Surrogate-model predictions

La2O3 [P-3m1], Te atom at an interstitial site [-2], hexagonal by estimated r2SCAN -> rate-limiting migration barrier 1.07 eV
BAs [F-43m], +3 state of interstitial N atoms, zinc-blende by surrogate r2SCAN -> migration energy 1.73 eV
MgO, mobile interstitial Ba, q = +2, rock-salt by ML-r2SCAN -> diffusion barrier 1.83 eV
Si, Ge interstitial carrying total charge +1, diamond-cubic by estimated r2SCAN -> kinetic barrier to long-range diffusion 0.79 eV
tetragonal ZrO2, +1 state of the Cl_O-V_O pair by estimated r2SCAN -> migration enthalpy 2.55 eV
SiC, Cr interstitial in the +3 charge state, 3C by ML-estimated r2SCAN -> energy barrier for diffusion (excluding formation) 3.38 eV
BN, Y in interstitial configuration [+3], hexagonal by estimated r2SCAN -> long-range migration barrier 0.79 eV
ZnTe [F-43m], Pt migration by the interstitial mechanism, zinc-blende, charge 0 by ML-estimated r2SCAN -> migration barrier 0.66 eV
SiO2, mobile interstitial Pd, q = +2, α-quartz by ML-estimated r2SCAN -> migration barrier 0.51 eV
ZnS [F-43m], Be migration by the interstitial mechanism, zinc-blende, charge +2 by surrogate HSE06 -> hopping barrier for long-range diffusion 0.83 eV
germanium, Ta_i, q = +2 by ML-estimated r2SCAN -> migration energy 1.71 eV
Al2O3 [R-3c], Cr on interstitial sites [+1], corundum by ML-HSE06 -> migration barrier 3.13 eV
Cu2O [Pn-3m], vanadium migration by the interstitial mechanism, cuprite, charge +3 by surrogate r²SCAN -> migration barrier 0.8 eV
LaAlO3 [R-3c], interstitial Ta diffusion, rhombohedral, charge +5 by ML-HSE06 -> kinetic barrier to long-range diffusion 3.12 eV
zinc-blende AlAs, Si_Al bound to a nearest-neighbour Al vacancy [-2] by ML-predicted r2SCAN -> diffusion barrier 2.38 eV
C [Fd-3m], manganese hopping via vacancies, diamond-cubic, on C's site, paired with a vacancy of C, charge +1 by estimated r2SCAN -> migration barrier 7.97 eV
Y3Al5O12 [Ia-3d], germanium migration by the interstitial mechanism, garnet, charge +4 by surrogate HSE06 -> hopping barrier for long-range diffusion 1.43 eV
polar orthorhombic HfO2, -5 state of vacancy-assisted Y on Hf sites (with V_Hf) by ML-r2SCAN -> migration barrier 2.86 eV
zinc-blende InP, Mo(i), q = +2 by estimated r2SCAN -> migration barrier 1.21 eV
TiO2, interstitial Hf carrying total charge +2, rutile by ML-HSE06 -> migration enthalpy 1.8 eV
GeO2 [P42/mnm], Se_O–V_O pair with charge 0, rutile by ML-predicted HSE06 -> migration barrier 3.91 eV
wurtzite ZnO, mobile interstitial N, q = -1 by estimated r2SCAN -> migration energy 1.54 eV
zinc-blende CdTe, W_int(+2) by ML-predicted r2SCAN -> rate-limiting migration barrier 1.08 eV
rhombohedral YOF, 0 state of Ar interstitial by ML-predicted HSE06 -> hopping barrier for long-range diffusion 1.32 eV